{"formula": "lanthanum molybdenum oxide La3MoO6", "sg": "R-3", "case": "calculated at 300 K", "xc": "ML-r2SCAN+U", "C_V [MJ/(m³ K)]": 2.08}
{"formula": "DySeO4F", "sg": "P2_1/c", "case": "calculated at 300 K", "xc": "ML-DFT (r2SCAN)", "C_V [MJ/(m³ K)]": 2.34}
{"formula": "calcium zirconium oxide Ca2ZrO4", "sg": "Pbca", "case": "calculated at 300 K", "xc": "ML-r2SCAN+U", "C_V [MJ/(m³ K)]": 2.42}
{"formula": "sodium tetrafluoroaurate(III) (NaAuF4)", "sg": "I4/mcm", "case": "calculated at 300 K", "xc": "ML-DFT (r2SCAN)", "C_V [MJ/(m³ K)]": 2.59}
{"formula": "Y2CoMnO6", "sg": "P21/c", "case": "at 300 K", "xc": "ML-r2SCAN+U", "C_V [MJ/(m³ K)]": 2.95}
{"formula": "SrZrTeO6", "sg": "Pmma", "case": "calculated at 300 K", "xc": "ML-DFT (r2SCAN)", "C_V [MJ/(m³ K)]": 2.16}
{"formula": "Ca2BN2H", "sg": "Pnma", "case": "calculated at 300 K", "xc": "ML-DFT (r2SCAN)", "C_V [MJ/(m³ K)]": 1.96}
{"formula": "barium thulium indium selenide Ba2TmInSe5", "sg": "Cmc2_1", "case": "calculated at 300 K", "xc": "ML-r2SCAN+rVV10", "C_V [MJ/(m³ K)]": 1.37}